Estimated by a model fitted to DFT

Crystal & Case & Theory & Remark & Transition level above valence band (+1/-1) [eV] \\
\hline
monoclinic HfO2 & Na_i-O_i complex & surrogate HSE06 & shallow levels aren't counted & 2.14 \\